Within ML-HSE, N on O's site in Na2HgO2 (I4/mmm) (remark: further charges may be stable) is found to have a transition level above valence band (0/-1) of 2.47 eV. Within ML-HSE, P vacancy in Na3PSe4 (I-43m) (remark: further charges may be stable) is found to have a transition level above valence band (0/-1) of 1.38 eV. Within ML-HSE, Zr on Y's site in Y3CuGeS7 (P63) (remark: further charges may be stable) is found to have a transition level above valence band (0/-1) of 2.49 eV. Within ML-HSE, Al on Si's site in Ba4MgSi2N6 (Fddd) (remark: further charges may be stable) is found to have a transition level above valence band (0/-1) of 0.51 eV.